Within ML-r2SCAN, Sr3LaO4 in Cm is found to have a formation energy from the elements of -2.97 eV atom⁻¹.